Estimates, from a fitted model

# ML-estimated enthalpy of formation from the elements [eV/atom]; ML-estimated elastic modulus E [GPa]; ML-estimated coefficient of thermal conductivity [W/(m K)]
EuCoO3 | -2.4 218 5.9
Ga2Fe (P6/mmm) | -0.14 145 6.4
TiCO3 | -2.3 98 6.2
MnNi2 | -0.13 201 50
In2W5O13 | -2.0 191 5.0
BaGeTe4 | -0.74 30.2 0.68
ScCo5 | -0.20 179 30
NOF (R3m) | -0.34 12.1 1.8
Si2Hg2H6SeO5 | -1.2 30.4 1.1
Y3In2 (P42/mnm) | -0.55 73 1.8
NaGe2 | -0.13 42.0 5.3
InHg3P2 | -0.02 44.4 4.9
FeCrO2 | -1.8 159 6.5
IO | -0.22 25.1 2.2
MnNi2Au | -0.17 143 65
La3Zn2SiBi3O13 | -2.5 109 1.1